Estimated by a model fitted to DFT

crystal; space group; system; method; remark; result
zircon-type ZrSiO4; -; first-neighbour pair formed by a vacancy left by a missing Zr atom and substitutional Br on the O site; surrogate HSE06; -; neutral complex dissociation energy 7.5 eV
diamond cubic Si; -; substitutional platinum on the silicon sublattice beside a sodium atom occupying a silicon site; ML-predicted HSE06; shallow levels aren't counted; ε(0/-1) − E_V 0.62 eV
cassiterite (SnO2); -; interstitial Be atom adjacent to an extra C atom between lattice sites; ML-predicted HSE06; -; binding energy of the neutral pair 1.64 eV
zinc-blende SiGe; F-43m; Sb on the Si sublattice next to Mg occupying one Si site, an ordered alloy; surrogate HSE06; shallow levels aren't counted; location of ε(0/-1) above the valence band edge 0.11 eV
β-Ga2O3; -; Be on Ga's site next to interstitial O; estimated HSE06; shallow levels aren't counted; charge transition level (0/-1) below the conduction band minimum 1.96 eV
2H-AlN; -; nearest-neighbour pair of Ca on the Al sublattice and Ga at a site normally held by N; ML-predicted HSE06; -; binding energy, neutral complex from neutral partners 2.39 eV
Hf0.5Zr0.5O2 in hafnia's polar orthorhombic form, with Hf and Zr in alternate (001) planes; -; complex of substitutional gallium on the hafnium sublattice and an extra, interstitial fluorine atom; ML-HSE06; -; pair binding energy at total charge 0 1.23 eV
zinc-blende GaP; -; one Ni atom in an interstitial position and In occupying one Ga site side by side; surrogate HSE06; shallow levels aren't counted; +1/0 charge-state transition energy above the VBM 0.54 eV
cubic diamond (C); -; Ag substituting for C paired with a Sn atom occupying a C site; ML-HSE06; -; defect-pair binding energy for Ag_C(0) + Sn_C(0) → Ag_C–Sn_C(0) 3.14 eV
HfO2; P21/c; Fe migration by the interstitial mechanism, monoclinic, charge 0; ML-estimated r2SCAN; -; long-range migration barrier 2.32 eV
α-Al2O3; -; single Na interstitial as a nearest neighbour of interstitial H; estimated HSE06; -; binding energy (positive if they attract) (between neutral defects) 4.06 eV
β-Si3N4; -; Zn_Si substitutional defect next to a single B atom replacing Si; ML-predicted HSE06; shallow levels aren't counted; 0/-1 level, VBM-referenced 0.64 eV
α-quartz SiO2; P3221; nearest-neighbour pair of the F_i defect and an interstitial Li atom; ML-HSE06; -; equilibrium binding energy at the conduction band's bottom -0.19 eV
bulk 2H-WSe2; -; interstitial vanadium diffusion, triply positive; surrogate DFT-r2SCAN; -; migration barrier 1.39 eV
wurtzite GaN; P63mc; complex of B at a Ga site and B in place of one Ga atom; estimated HSE06; shallow levels aren't counted; ε(+1/0) − E_V 0.6 eV
SnO; P4/nmm; mobile interstitial In with charge +1, tetragonal; ML-predicted r2SCAN; -; long-range migration barrier 0.64 eV
GeO2; P3121; interstitial Nb diffusion, α-quartz, charge +3; ML-predicted HSE06; -; migration enthalpy 1.75 eV
zinc-blende ZnSe; F-43m; titanium substituting for zinc beside germanium replacing a zinc atom; ML-predicted HSE06; -; binding energy (positive if they attract) (between neutral defects) 0.23 eV
diamond-cubic Ge; Fd-3m; 1NN complex of C occupying one Ge site with a single Mn interstitial; estimated HSE06; shallow levels aren't counted; thermodynamic +2/+1 level above the valence band 0.09 eV
zinc-blende InP; -; mobile interstitial Al [+1]; ML-HSE06; -; hopping barrier for long-range diffusion 1.28 eV
bixbyite In2O3; Ia-3; complex of the oxygen vacancy and a F_i interstitial; ML-estimated HSE06; -; binding energy for v_O(+2) + F_i(0) → v_O–F_i(+2) 0.67 eV
zinc-blende BN; -; nearest-neighbour pair of a single O atom replacing N and one F atom in place of a host N atom; ML-HSE06; -; reaction energy gain for F_N(0) + O_N(+1) → F_N–O_N(+1) 0.66 eV
bulk 2H-WS2; -; single Co interstitial directly beside substitutional Y on the W site; estimated HSE06; shallow levels aren't counted; ε(0/-1) above the valence band maximum 0.32 eV
hexagonal La2O3; -; Y on La's site next to interstitial N; ML-estimated HSE06; -; binding energy associated with Y_La(0) + N_i(+2) → Y_La–N_i(+2) 0.31 eV